Surrogate-model predictions for known or invented materials (not first-principles results):

## monoclinic LiAgSiTe3 in Cc
ML-HSE06 hybrid DFT results
predicted band gap: 1.75 eV

## trigonal PbNb6S8 in P-3
ML-r2SCAN meta-GGA results
G-modulus: 62 GPa

## NbRh/InGaP2(110)
ML-r2SCAN meta-GGA results
interfacial energy γ: 0.15 J m-2

## silica(100) [P41212]/copper gallium sulfide (110) [I-42d]
ML-r²SCAN+rVV10 with HSE06 band edges results
valence band discontinuity ΔE_v (positive if higher in the film): -3.07 eV

## interface between a-B0.9La0.1O1.5 and gallium nitride
ML-r²SCAN with hybrid band edges, after melting in r²SCAN results
remark: this method failed a lab check
conduction-band offset ΔE_c (barrier for electrons): 4.24 eV

## cubic Fe3Ir13 in Im-3m
ML-r²SCAN, from the Fermi surface results
⟨ω_p⟩: 4.47 eV

## monolayer phosphorene on Pt3Sn(111)
ML-r²SCAN+rVV10 with HSE06 band edges results
remark: this method failed a lab check
barrier height Φ_Bn: 0.44 eV

## PbTixGe1−xO3 (x = 0.25)/silver tantalate heterostructure on a (001) Ca0.5Pb0.5Zr0.5Hf0.5O3 substrate
an ML model of a dielectric-dependent hybrid + SOC results
remark: this method failed a lab check
valence band discontinuity ΔE_v (positive if higher in the first layer): 0.28 eV

## tetragonal Ge4H6C4S11 in P4/ncc
ML-r²SCAN+rVV10 results
E_f: -0.13 eV atom⁻¹

## rhombohedral Ba3Al4(10-14) slab in R-3m
ML-r2SCAN meta-GGA results
work function Φ: 2.28 eV

## aluminum(110) [Fm-3m] contact on Ag3PSe4(010) [Pmn21]
ML-r²SCAN+rVV10 with HSE06 band edges results
remark: this method failed a lab check
barrier height Φ_Bn: 0.56 eV

## tetragonal SrDySb10As3 in P4/nmm
ML-r²SCAN+rVV10 results
G-modulus: 24.9 GPa

## orthorhombic Zr3NiH(101) slab in Cmcm
ML-RPBE results
RPBE-calculated hydrogen adsorption energy ΔE_H*: -0.95 eV

## amorphous WYTiLa (atomic ratio W:Y:Ti:La = 74:18:4:4)
ML-r2SCAN meta-GGA results
remark: a learned potential made the glass
formation energy per atom: 0.46 eV atom⁻¹

## amorphous SiO2/HfO2 gate stack with 75% Po–25% Y oxide dipole layer
ML-r2SCAN meta-GGA results
remark: a learned potential made the glass; this method failed a lab check; the HfO2 is largely crystalline
ΔV_th: -0.780 V

## Pnma PtSi(011) on Pna21 CdP2(100)
ML-r²SCAN+rVV10 results
remark: this method failed a lab check
work of interfacial separation: 1.23 J m-2